Estimated by a model fitted to DFT

## monoclinic hafnium oxide (P2₁/c, no. 14), nitrogen-yttrium pair (Nᵢ–Y_Hf)
surrogate HSE results
remark: shallow levels aren't counted
transition level above valence band (0/-1): 2.82 eV

## scandium oxide (Ia3̄, no. 206), interstitial arsenic (Asᵢ) diffusion, bixbyite, +3 charge state
surrogate r²SCAN results
migration barrier: 2 eV

## cubic boron arsenide, iron-cadmium pair (Feᵢ–Cd_B)
ML-predicted HSE results
binding energy (positive if they attract) (Cd_B(-1) + Fe_i(0) → Cd_B–Fe_i(-1)): 0.31 eV

## α-tin monoxide, chromium-manganese pair (Crᵢ–Mn_Sn)
surrogate HSE results
binding energy (positive if they attract) (Fermi level at the conduction band's bottom): 1.02 eV